A fitted model's guesses (not first-principles results):

SrMnHf2O6 [C2/c] by ML-r2SCAN+U shifted to the HSE06 gap -> photon energy hν at the 1 per micron onset of direct absorption 4.68 eV
NaMn7O12 [Im-3] by ML-r2SCAN+U -> logarithmic volume derivative of the magnetic moment 0.32
cubic MgIrCuAl [F-43m, cubic] by ML-DFT (r2SCAN) -> energy of the lowest plasmon mode 17.7 eV
orthorhombic Co<sub>2</sub>Si [Pnma, orthorhombic] by ML-DFT (r2SCAN) -> ρλ along the worst axis 22.5 ×10⁻¹⁶ Ω m²